Estimates, from a fitted model

# ML-estimated forbidden gap [eV]; ML-estimated atomic volume Ω [Å³]; ML-estimated formation enthalpy [eV per atom]; ML-estimated Debye temperature [K]
Yb2H12WC6O20: 3.4 10.99 -1.57 322
SrPr0.1Tb1.9CoO5: 2.2 13.38 -3.11 391
CsSn0.41Ge0.59Br3: 2.1 37.0 -1.31 140
Ba2GdAlSe5: 2.6 28.9 -1.96 212
SnGeTe4: 0.27 32.5 -0.18 162
Eu6Te3H2O7: 1.4 17.60 -2.53 248
KCaPO4: 7.7 13.62 -3.02 479
Pt3AuBr9: 1.2 27.5 -0.33 124
AgAsO2: 2.9 14.91 -0.96 228
Li5ScSn2Se6S2: 1.9 23.0 -1.15 238
AsH8N4Cl: 4.9 10.30 -0.20 302
FeAsO: 0.46 12.22 -0.98 564
Ba3In2P4S16 [Pbcn, No. 60]: 3.1 25.4 -1.04 229
NaZnN: 1.4 12.94 -0.23 461
Cs2DyNa3Te4: 2.4 38.0 -1.30 143
Sr2BaGe2O7: 4.9 15.96 -2.77 371
OsSi4: 0.58 14.64 -0.27 502
ScVTe2S8: 1.2 23.5 -0.67 220
TbIrHO4: 0.9 11.03 -2.04 357
RbZrAg3S4: 2.2 25.6 -0.92 168
Al0.96In0.04N: 5.5 10.63 -1.57 891
Ge0.05Pb0.98Se0.95S0.02: 0.26 28.5 -0.47 168
KAlTe2: 2.7 32.5 -0.96 172
Ce0.43Nd0.57V2BiO8 [I41/amd]: 2.4 14.47 -2.55 339
CsLa2AgSe4: 2.0 30.8 -1.76 187
NdTaO2N [I4/mcm, No. 140]: 1.7 12.90 -2.73 419
Cs2Mn3GeO5: 2.9 17.66 -1.90 273
ordered Cs0.5Na1.5Te: 2.7 36.0 -1.13 165
I0.3Cl0.7: 2.3 32.2 -0.27 126
Sr2Bi2Te3S2: 0.66 31.5 -1.05 188
Sm4Co3O10: 1.1 11.37 -2.75 416
Pr3Rb3Zn3Se11Pd2: 1.5 27.4 -1.34 201